Properties predicted by machine learning for known or invented materials (not first-principles results):

Zr$_{2}$VGe$_{2}$F$_{17}$ [Cmme, orthorhombic]; ML-r²SCAN+rVV10; rigidity modulus 24.6 GPa
CaMgAu4 [F-43m]; ML-r²SCAN; rigidity modulus 22.5 GPa